Q: What does ML-r²SCAN with HSE06's shift give for amorphous Zr37In23Te9Se31 (at.%) (remark: a learned potential made the glass; this method failed a lab check)?
A: The estimated band gap energy by the Tauc method is 1.72 eV.

Task: estimate the ML-r2SCAN meta-GGA result for monoclinic C5Ca4Co2Ni (C2/m).
Answer: unscreened plasma frequency 1.44 eV